Q: What does ML-r2SCAN meta-GGA give for ordered LaMg0.5Zn1.5ScCu2 (Amm2)?
A: The unscreened plasma energy of free electrons is 3.3 eV.

Q: What does ML-r2SCAN meta-GGA give for Ga2In6Au (C2/m)?
A: The unscreened plasma energy of free electrons is 6.8 eV.